| Formula | Symmetry | System | Functional | Remark | Result |
|---|---|---|---|---|---|
| P42/mnm MoO2(001) on P42/mnm Bi2MgO6(110) | - | - | ML-r2SCAN+rVV10 | this method failed a lab check | work of separation 3.3 J/m² |
| RbAgZrSe2S | P21/m, No. 11 | V_S^{×}, sulfur chemical potential at its upper limit | ML-DFT-r2SCAN | - | defect formation energy 2.5 eV |
| titanium aluminide (101)/pentatungsten trisilicide (101) | - | - | ML-r2SCAN+rVV10 | this method failed a lab check | work of separation 4.0 J/m² |
| La0.7B0.3O1.5 on gallium nitride | - | - | ML-r2SCAN with hybrid band edges | a learned potential made the glass; this method failed a lab check | electron barrier 2.2 eV |